Estimated by a model fitted to DFT

Calculations on the tungsten-vacancy pair (W$_\text{C}$–Vac$_\text{Si}$) in 4H-carborundum with ML-predicted HSE06 (remark: shallow levels aren't counted) yield a transition level ε(1-/2-) measured down from the CBM of 0.79 eV.